Estimates for ideal, clean interfaces

rhombohedral YOF (01-12) on top of monoclinic Ta2O5 (111) by ML-estimated r2SCAN+rVV10 => work of separation per unit area 1.68 J m⁻²
orthorhombic Ru2Si (100) on top of cubic AlAs (110) by ML-estimated r2SCAN+rVV10 (remark: this method failed a lab check: work of separation) => work of separation per unit area 2.88 J m⁻²
fcc Al (100) on top of tetragonal TiAl (101) by ML-estimated r2SCAN+rVV10 => work of separation per unit area 3.03 J m⁻²
P-6m2 WC(11-20) on Fm-3m Al(110) by ML-estimated r2SCAN+rVV10 => work of separation per unit area 3.62 J m⁻²
P6/mmm TaB2(0001) on R-3m RbErO2(10-14) by ML-estimated r2SCAN+rVV10 (remark: this method failed a lab check: work of separation) => work of separation per unit area 1.28 J m⁻²
hexagonal V2AlC (0001) on top of C15 YNi2 (111) by ML-estimated r2SCAN+rVV10 => work of separation per unit area 3.67 J m⁻²
spinel MgSc2S4 (110) on top of monoclinic Ga2Se3 (010) by ML-estimated r2SCAN+rVV10 => work of separation per unit area 0.67 J m⁻²
B2 HoRh (110) on top of fcc Pt (110) by ML-estimated r2SCAN+rVV10 => work of separation per unit area 4.5 J m⁻²
tetragonal WSi2 (001) on top of L12 VRh3 (110) by ML-estimated r2SCAN+rVV10 => work of separation per unit area 4.98 J m⁻²
hexagonal Cd (0001) on top of orthorhombic MgB7 (001) by ML-estimated r2SCAN+rVV10 (remark: this method failed a lab check: work of separation) => work of separation per unit area 1.56 J m⁻²
tetragonal NbAs (001) on top of hexagonal PtSb (10-11) by ML-estimated r2SCAN+rVV10 => work of separation per unit area 3.67 J m⁻²
cubic TaC (100) on top of tetragonal PdHg (110) by ML-estimated r2SCAN+rVV10 => work of separation per unit area 1.69 J m⁻²
fluorite-type HgF2 (110) on top of monoclinic BaBiO3 (010) by ML-estimated r2SCAN+rVV10 => work of separation per unit area 1.29 J m⁻²
cubic Ge (110) on top of antifluorite Mg2Si (110) by ML-estimated r2SCAN+rVV10 => work of separation per unit area 1.69 J m⁻²
tetragonal NbP (001) on top of hexagonal NiAs (10-11) by ML-estimated r2SCAN+rVV10 => work of separation per unit area 3.72 J m⁻²
monoclinic Ni3Sn4 (001) on top of rhombohedral MoB2 (10-11) by ML-estimated r2SCAN+rVV10 => work of separation per unit area 3.3 J m⁻²